ML estimates for real and hypothetical materials (not simulated directly):

With ML-r²SCAN, we obtain for BaSn2O3 [Pnna] a high-frequency dielectric constant ε_∞ (r2SCAN) of 5.07.

Calculations on amorphous CoPTeS (atomic ratio Co:P:Te:S = 8:28:43:21) with ML-r2SCAN+rVV10 (remark: a learned potential made the glass) yield a Young's modulus of elasticity of 21.3 GPa.

Calculations on the (11-22) surface of Sb6Se4S3O2 [P-6m2] with ML-r2SCAN+rVV10 yield a surface energy per unit area of 0.34 J m-2.

With ML-r2SCAN+rVV10, we obtain for the (001) surface of ZnCaSe2 [P-4m2] (from the bulk band edges) a VBM depth below vacuum of 5.89 eV.

Calculations on In3HfBaF15 [No. 2] with ML-r2SCAN, quasi-harmonic to first order yield a direction-averaged linear expansion coefficient α_L(300 K) computed with the r2SCAN functional of 16.4 10⁻⁶/K.

With ML-r²SCAN, we obtain for the O_Si + Si_O antisite pair in SiS2O2 [No. 157] (charge: 0) a ΔE for site exchange of a nearby atom pair of 9.31 eV.

With ML-RPBE, we obtain for the (120) facet of SnCo6Ga [No. 38] a H adsorption energy (RPBE) of -0.47 eV.

Calculations on Al migration by the vacancy mechanism in AlRuO4 [P2/c] (charge: 2, path: the easiest) with ML-r2SCAN on a learned potential's paths yield an activation energy for migration of 2.32 eV.

Calculations on the (211) facet of Pd4Sc [No. 127] with ML-r²SCAN yield a WF of 4.41 eV.

Calculations on Mn4FeCu2H13Cl4 [P-1] with ML-r2SCAN+U+rVV10 yield a hole eff. mass of 10.9 m0.

With ML-r2SCAN+rVV10, we obtain for Sn2LiNaN2 [No. 6] an electron effective mass m* of 0.40 m0.

Calculations on Sc7Zr8BC7 [No. 156] with ML-r²SCAN yield a Drude plasma frequency of 1.92 eV.

With ML-r²SCAN, we obtain for Mg4IrCu3 [P4/mmm] an enthalpy of formation of -0.16 eV per atom.

Calculations on sulfur-site antimony (Sb_S) in SO2 [No. 15] with ML-r2SCAN+rVV10 with HSE06 band edges (remark: further charges may be stable) yield an acceptor level (-1/0) above E_v of 2.49 eV.

Calculations on a neutral titanium vacancy (V_Ti) in TiBa3O5 [No. 140] (Ti-rich) with ML-r²SCAN yield a formation energy E_f of 13.05 eV.

Calculations on amorphous Mg–Sr–Ta–O (19.9 at.% Mg, 19 at.% Sr, 6.3 at.% Ta and 54.8 at.% O) with an ML model of a learned potential yield a mass per unit volume of 4.59 g/cm³.